Machine-learning estimates for possibly hypothetical materials (not calculations)

Task: estimate the ML-r²SCAN+rVV10 with HSE06 band edges result for Fm-3m Mg2Si(111) on Pnma MoO3(100).
Answer: Ev(film) - Ev(substrate) 2.8 eV

Task: estimate the ML-r²SCAN with HSE06 band edges result for a missing Ir atom in IrSbP (space group No. 14) (remark: further charges may be stable).
Answer: acceptor ionization energy (0/-1) 0.7 eV